These calculated values have been blurred a little, so none is exact

approximate HSE06 run on 4H-SiC, Si vacancy (remark: v_Si can rearrange into a lower defect) finished: E(-2/-3) − E_VBM = 3.08 eV